Approximate values from a learned model for possibly hypothetical materials.

Formula	Space group	Method	ΔHf [eV per atom]
KPb2MgZnV3O12	I41/a	ML-r²SCAN+U	-2.3